Estimated by a model fitted to DFT

Substitutional Ta on the Hf sublattice beside In at a Hf site in polar orthorhombic HfO2 was studied in surrogate HSE06, where its complex binding energy with E_F at the conduction band's bottom equals -0.49 eV.
Within surrogate HSE06, a N atom occupying a Si site next to P at a C site in 4H-SiC is found to have an equilibrium binding energy at the conduction band's bottom of 2.16 eV.
Within ML-HSE06, P at a site normally held by Ga and one Y atom in place of a host Ga atom side by side in wurtzite GaN is found to have a stabilization energy of the pair in P_Ga(0) + Y_Ga(0) → P_Ga–Y_Ga(0) of 0.54 eV.
Within ML-HSE06, Ga in place of one Si atom paired with Mg on the Si site in silicon (remark: shallow levels aren't counted) is found to have an energy of the 0/-1 transition above the valence band top of 0.44 eV.
Within estimated HSE06, Si on the Al sublattice and Mo on the Al sublattice on neighbouring sites in theta-Al2O3 (C2/m) is found to have a binding energy (positive if they attract) (Mo_Al(+2) + Si_Al(+1) → Mo_Al–Si_Al(+3)) of -0.89 eV.
A single Ga vacancy paired with substitutional Sn on the Zn site at nearest-neighbour distance in InGaZnO4 (P2/m) (an ordered alloy) was studied in surrogate HSE06, where its binding energy (positive if they attract) (Fermi level at mid-gap) equals 1.88 eV.
As on O's site next to W on Zr's site in m-ZrO2 was studied in ML-HSE06, where its binding energy (positive if they attract) (between neutral defects) equals 2.17 eV.
The C_Hf-Sr_Hf complex in Hf0.5Zr0.5O2 in hafnia's polar orthorhombic form, with Hf and Zr in alternate (001) planes was studied in ML-predicted HSE06, where its complex binding energy, C_Hf(-2) + Sr_Hf(-2) → C_Hf–Sr_Hf(-4) equals 0.17 eV.
Within ML-predicted HSE06, substitutional Mo on the Al sublattice diffusing with a Al vacancy in the 0 charge state in AlN (wurtzite) is found to have a migration barrier of 3.07 eV.
In on Ge's site next to Sb on Ge's site in hexagonal GeO2 was studied in ML-estimated HSE06, where its complex binding energy for total charge -1 equals 0.09 eV.